Estimated by a model fitted to DFT

2H-MoS₂, (N_S + Y_Mo) complex
functional: ML-estimated HSE06
remark: shallow levels aren't counted
transition level above valence band (-2/-3): 1.31 eV

ferroelectric orthorhombic HfO₂, (Mo_Hf + Y_Hf) complex
functional: estimated HSE06
remark: shallow levels aren't counted
transition level above valence band (-2/-3): 5.32 eV